# Surrogate-model predictions for real and hypothetical materials (not simulated directly)

According to ML-r²SCAN+rVV10, amorphous Hf₁₉.₈La₁₆.₂O₆₄ (remark: a learned potential made the glass) has a per-atom formation energy of -3.77 eV atom⁻¹.
According to an ML model of a dielectric-dependent hybrid+SOC, the PbSnO₃/NaTaO₃ interface grown on KTa₀.₂₅Nb₀.₇₅O₃(001) (remark: this method failed a lab check) has a conduction band offset of NaTaO₃ with respect to PbSnO₃ of 0.31 eV.
According to ML-HSE06, on the structure from r²SCAN, MgO₃Ti (Pnma) has a high-frequency dielectric constant (HSE06) of 5.01.
At the ML-HSE06 hybrid DFT level, Ag₂CrF₆NO₂ (P1̄) shows an estimated Eg of 3.26 eV.